## PdBi2–ZrNCl monolayer interface
ML-r²SCAN+rVV10 results
unrelaxed W_sep: 0.29 J m⁻²

## cubic CuNi10AgSe8S8 [F-43m]
ML-hybrid DFT (HSE06) results
ΔHf: -0.42 eV atom⁻¹

## trigonal SiTe2(0001) on CaCu5-type YCo5(0001)
ML-r²SCAN+rVV10 results
remark: this method failed a lab check
interface separation energy: 2.53 J m⁻²

## rhombohedral Gd2Pd7 [R-3m]
ML-r²SCAN, quasi-harmonic to first order results
r²SCAN orientation-averaged coefficient of linear thermal expansion at 300 K: 12.2 ppm/°C

## amorphous 90.5Nb2O5–9.5SiO2 (mol%)
ML-r²SCAN+rVV10 results
remark: a learned potential made the glass
gravimetric density: 4.02 g/cm^3

## monoclinic NaHgCeO5 [C2/c]
ML-DFT (r2SCAN) results
effective mass (holes): 3.3 m_0

## Ti6VSn [P-6m2]
ML-DFT (r2SCAN) results
Drude plasma frequency: 1.91 eV

## hexagonal Ca3V8Al4 (11-22) surface [P63mc]
ML-DFT (r2SCAN) results
γ_surf: 1.34 J m⁻²